- As6Bi2S7Te5 (P21, No. 4): ML-r²SCAN+rVV10 (remark: without LO-TO splitting) highest-frequency Γ mode without LO–TO splitting 345 cm⁻¹